Estimates for ideal, clean interfaces

{"formula": "monoclinic TaS3 (10-1)/rhombohedral YOF (0001)", "xc": "ML-r²SCAN+rVV10", "remark": "this method failed a lab check: work of separation", "work of separation per unit area [J m⁻²]": 0.25}
{"formula": "tetragonal WB (001)/chalcopyrite CuBS2 (103)", "xc": "ML-r²SCAN+rVV10", "remark": "this method failed a lab check: work of separation", "work of separation per unit area [J m⁻²]": 1.37}
{"formula": "cubic MgAu (111)/tetragonal LaCuOSe (101)", "xc": "ML-r²SCAN+rVV10", "remark": "this method failed a lab check: work of separation", "work of separation per unit area [J m⁻²]": 1.09}
{"formula": "AlB2-type YSi2 (11-20)/trigonal La2O2S (0001)", "xc": "ML-r²SCAN+rVV10", "remark": "this method failed a lab check: work of separation", "work of separation per unit area [J m⁻²]": 1.35}
{"formula": "tetragonal Nb5Si3 (101)/cubic ScPd3 (111)", "xc": "ML-r²SCAN+rVV10", "work of separation per unit area [J m⁻²]": 3.51}
{"formula": "cubic ScAl3 (110)/tetragonal ZnGeAs2 (101)", "xc": "ML-r²SCAN+rVV10", "remark": "this method failed a lab check: work of separation", "work of separation per unit area [J m⁻²]": 1.58}
{"formula": "hexagonal Co (0001)/hcp Tl (10-11)", "xc": "ML-r²SCAN+rVV10", "work of separation per unit area [J m⁻²]": 1.97}
{"formula": "cubic HfW2 (100)/orthorhombic Ir3Si4 (100)", "xc": "ML-r²SCAN+rVV10", "work of separation per unit area [J m⁻²]": 4.58}
{"formula": "hexagonal Ta3AlC2 (0001)/orthorhombic Rb2PtS2 (011)", "xc": "ML-r²SCAN+rVV10", "remark": "this method failed a lab check: work of separation", "work of separation per unit area [J m⁻²]": 0.52}
{"formula": "cubic ZnSe (100)/rhombohedral MoS2 (0001)", "xc": "ML-r²SCAN+rVV10", "work of separation per unit area [J m⁻²]": 0.31}
{"formula": "rhombohedral Ni3Se2 (01-12)/rock-salt TbAs (100)", "xc": "ML-r²SCAN+rVV10", "work of separation per unit area [J m⁻²]": 0.78}
{"formula": "bcc Cs (100)/CrB-type NiB (110)", "xc": "ML-r²SCAN+rVV10", "work of separation per unit area [J m⁻²]": 0.99}